These calculated values have been blurred a little, so none is exact

Calculations on a Zr atom occupying an Al lattice site next to an interstitial H atom in sapphire (aluminium oxide) with approximate HSE06 yield a binding energy of the complex for Zr_Al^{0} + H_i^{1-} → (Zr_Al–H_i)^{1-} (positive = bound) of 1.42 eV.

Calculations on a F atom occupying a N lattice site next to a Ga-site vacancy in wurtzite gallium(III) nitride in P6_3mc with approximate HSE06 yield a (1+/0) charge transition level above the VBM of 0.85 eV.

With approximate r2SCAN, we obtain for interstitial Hf (Hf_i) diffusion in diamond-cubic carbon (charge state +1, unpaired electrons: 1) (remark: In r2SCAN a form with the displaced host atom further from the guest, or the host further rearranged, lies up to 1.2 eV below the lowest compact form) a ΔEm for 3D migration of 2.35 eV.

With approximate HSE06, we obtain for a Lu atom occupying a Hf lattice site next to an O-site vacancy in m-hafnium dioxide a (1−/2−) charge transition level above the VBM of 5.56 eV.

Calculations on a Cl atom occupying a S lattice site next to a W-site vacancy in tungstenite (tungsten disulphide) in P6_3/mmc with approximate HSE06 yield a (1−/2−) charge transition level above the VBM of 0.94 eV.

Calculations on a C atom occupying an O lattice site next to a F atom occupying an O lattice site in monoclinic zirconium oxide with approximate HSE06 yield a binding energy of the complex for Fermi level in the middle of the gap (positive = bound) of -0.06 eV.

With approximate HSE06, we obtain for a C atom occupying an O lattice site next to a Ga atom occupying a Hf lattice site in ordered Hf0.5Zr0.5O2 in Pc (ordered alloy) (remark: the host may rearrange around C_O–Ga_Hf(+5); C_O–Ga_Hf(+5) may not be converged) a (5+/3+) charge transition level above the VBM of 2.3 eV.

Calculations on vacancy-mediated P diffusion on the Si sublattice in 3C-carborundum (charge state +1) with approximate r2SCAN (remark: In r2SCAN the search met a form with two or more host atoms on other elements' sites, 3.4 eV under the path's top; The program warned of excitonic_instability at the lowest form or on the highest hop, so an electronic state may not be the lowest; At the highest saddle the closed shell isn't the lowest electronic state; If the spin changes on the way, to 2 unpaired electrons, the barrier in r2SCAN could be as low as 5.68 eV; If the spin changes on the way, to 2 unpaired electrons, the barrier in HSE06 could be as low as 6.40 eV) yield a ΔEm for 3D migration of 6.02 eV.

Calculations on a Cd atom occupying a Ga lattice site next to a P-site vacancy in 3C-gallium(III) phosphide with approximate HSE06 (remark: v_P can rearrange into a lower defect) yield a binding energy of the complex for neutral pair from neutral constituents (positive = bound) of 2.58 eV.

Calculations on a C atom occupying an O lattice site next to a Ca atom occupying a Ga lattice site in β-gallia with approximate HSE06 yield a binding energy of the complex for C_O^{1+} + Ca_Ga^{1-} → (C_O–Ca_Ga)^{0} (positive = bound) of 0.67 eV.

Calculations on a Hf atom occupying an Al lattice site next to an O atom occupying a N lattice site in 2H-aluminium nitride with approximate HSE06 yield a binding energy of the complex for Hf_Al^{0} + O_N^{1-} → (Hf_Al–O_N)^{1-} (positive = bound) of 1.18 eV.

With approximate HSE06, we obtain for the Se–vacancy pair in diamond cubic elemental silicon in Fd-3m a binding energy of the complex for neutral pair from neutral constituents (positive = bound) of 2.97 eV.

With approximate HSE06, we obtain for a Mg atom occupying a Si lattice site next to antisite Si on the N sublattice in β-trisilicon tetranitride a (1−/2−) charge transition level above the VBM of 4.15 eV.

With approximate HSE06, we obtain for a molybdenum divacancy in molybdenite (molybdenum(IV) sulfide) in P6_3/mmc (remark: v_Mo–v_Mo(-3) may not be converged; v_Mo–v_Mo can rearrange into a lower defect) a binding energy of the complex for V_Mo^{2-} + V_Mo^{1-} → (V_Mo–V_Mo)^{3-} (positive = bound) of 1.91 eV.

Calculations on Ga migration by the interstitial mechanism in BN in P63/mmc (hexagonal, charge +1) with approximate r2SCAN yield an E_mig within the (0 0 1) plane of 0.66 eV.